About these data: all values are estimated by a machine-learned model of the named method and are neither calculated nor measured. Some random noise has been added.

In this work, the interstitial-to-cluster binding energy for the complex formed when the Ta_i defect joins a vacancy with two N on neighbouring lattice sites in silicon (remark: all defects neutral) at the surrogate HSE06 hybrid DFT level is 2.5 eV.
The binding energy (positive if they attract) (between neutral defects) that surrogate HSE06 hybrid DFT assigns to the Se_Si-Na_i associate in zinc-blende SiGe (F-43m, ordered arrangement of the alloy atoms) is 0.4 eV.
Entry for the vacancy-Sc pair (Va_Ga–Sc_Ga) in zinc blende gallium arsenide (F4̄3m): surrogate HSE06 hybrid DFT complex binding energy (neutral pair from neutral constituents, positive = bound) = 0.4 eV.
Method: surrogate HSE06 hybrid DFT; property: binding energy E_b (positive means attraction) for neutral pair from neutral constituents; structure: interstitial Ag next to interstitial Cl in rutile SnO2 (P42/mnm); value: 1.2 eV.
